Please note that all values here are machine-learned estimates of the indicated method's results, not actual calculations or measurements. Some random noise has been added.

Applied to one Cr atom in place of a host Si atom and the F_O substitutional defect on neighbouring sites in Si2N2O (Cmc21), ML-estimated HSE06 gives the binding energy (neutral pair relative to its separate neutral parts, positive if bound) as about 5.1 eV.
ML-estimated HSE06 puts the binding energy (separated minus paired, all defects neutral) for an interstitial Cl atom paired with P at a site normally held by Te at nearest-neighbour distance in zinc-blende CdTe at about 0.8 eV.
In ML-estimated HSE06, the association energy (energy released on pairing, with all species neutral) associated with a defect pair in polar orthorhombic HfO2 with Cu at an interstitial site next to Nb at a site normally held by Hf is 0.7 eV.
This section concerns the Nb-on-Sc substitution next to the Cu interstitial in bixbyite Sc2O3, whose binding energy (energy released when two neutral defects form a neutral pair) in ML-estimated HSE06 is about 0.1 eV.
